Cu(001) on Sn-ended CaSnO3(010) (orthorhombic perovskite structure); ML-r²SCAN+rVV10 (remark: this method failed a lab check); ideal work of separation: 1.74 J m⁻²